orthorhombic Y2SeS2 in Immm, Y diffusion via vacancies, ion charge: 3, path: the easiest
functional: ML-r²SCAN+rVV10 on a learned potential's paths
activation energy for migration: 1.54 eV

RuVO4 in Cmmm, O migration by the vacancy mechanism, path: the easiest
functional: ML-r²SCAN on a learned potential's paths
activation energy for migration: 1.21 eV

monoclinic Bi14InHo3Te21S6 in P21/c, Bi diffusion via vacancies, ion charge: 3, path: the easiest
functional: ML-r²SCAN+rVV10 on a learned potential's paths
activation energy for migration: 1.40 eV

chalcopyrite CuBS2, interstitial Cu (Cu(i)) diffusion, ion charge: 1, path: the easiest
functional: ML-HSE06 on a learned potential's paths
activation energy for migration: 0.10 eV

MgGeAs2 in Pna21, Mg migration by the interstitial mechanism, charge: 3, path: the easiest
functional: ML-HSE06 on a learned potential's paths
activation energy for migration: 0.43 eV

orthorhombic CaAgSI in Pmma, interstitial Ag (Ag(i)) diffusion, ion charge: 1, path: the easiest
functional: ML-r²SCAN+rVV10 on a learned potential's paths
activation energy for migration: 0.13 eV

MgIrGa2 in P21/c, Mg migration by the vacancy mechanism, path: the easiest
functional: ML-r²SCAN on a learned potential's paths
activation energy for migration: 2.05 eV

tetragonal Ru4Ge3B2 in P4/mmm, B diffusion via vacancies, path: the easiest
functional: ML-r²SCAN on a learned potential's paths
activation energy for migration: 1.87 eV

tetragonal Ni2SrP2 in I4/mmm, interstitial Sr (Sr(i)) diffusion, path: the easiest
functional: ML-r²SCAN on a learned potential's paths
activation energy for migration: 0.61 eV

triclinic FeVP4O14 in P1, P diffusion via vacancies, ion charge: 2, path: the easiest
functional: ML-r²SCAN+U on a learned potential's paths
activation energy for migration: 1.91 eV

rhombohedral V2LiO4 in R-3m, interstitial O (O(i)) diffusion, path: the easiest
functional: ML-r²SCAN+U on a learned potential's paths
activation energy for migration: 0.47 eV

LaGaO3 in Pnma, La migration by the vacancy mechanism, charge: 3, path: the easiest
functional: ML-r²SCAN on a learned potential's paths
activation energy for migration: 3.63 eV

RbC6O3NH2Cl2 in P-1, Rb migration by the interstitial mechanism, charge: 1, path: the easiest
functional: ML-r²SCAN+rVV10 on a learned potential's paths
activation energy for migration: 0.47 eV

rhombohedral Nb3Mg2Li15SiO19 in R-3c, O diffusion via vacancies, ion charge: -2, path: the easiest
functional: ML-HSE06 on a learned potential's paths
activation energy for migration: 1.18 eV

cubic In8Sr19N7 in Fm-3m, interstitial N (N(i)) diffusion, path: the easiest
functional: ML-r²SCAN on a learned potential's paths
activation energy for migration: 1.24 eV

NiTa2O6 in R3, Ta migration by the vacancy mechanism, charge: 3, path: the easiest
functional: ML-HSE06 on a learned potential's paths
activation energy for migration: 3.05 eV

cubic AlBiO3 in Pm-3m, Bi diffusion via vacancies, ion charge: 3, path: the easiest
functional: ML-HSE06 on a learned potential's paths
activation energy for migration: 3.62 eV

orthorhombic Sc4Zr7CN9 in Imma, N diffusion via vacancies, path: the easiest
functional: ML-r²SCAN on a learned potential's paths
activation energy for migration: 3.40 eV

Ni2TiO4 in P4322, Ni migration by the vacancy mechanism, charge: 2, path: the easiest
functional: ML-r²SCAN on a learned potential's paths
activation energy for migration: 0.74 eV

tetragonal AlTiZrHf in I-4m2, Hf diffusion via vacancies, path: the easiest
functional: ML-r²SCAN on a learned potential's paths
activation energy for migration: 1.10 eV

triclinic Nb3YO6 in P-1, Nb diffusion via vacancies, ion charge: 2, path: the easiest
functional: ML-HSE06 on a learned potential's paths
activation energy for migration: 2.36 eV

orthorhombic Zr3TeO8 in Pca21, O diffusion via vacancies, ion charge: -2, path: the easiest
functional: ML-HSE06 on a learned potential's paths
activation energy for migration: 0.64 eV

rhombohedral Ir2Sc3 in R-3, interstitial Sc (Sc(i)) diffusion, path: the easiest
functional: ML-r²SCAN on a learned potential's paths
activation energy for migration: 0.68 eV

orthorhombic Fe2MnS4 in Pmn21, Mn diffusion via vacancies, ion charge: 1, path: the easiest
functional: ML-r²SCAN on a learned potential's paths
activation energy for migration: 0.86 eV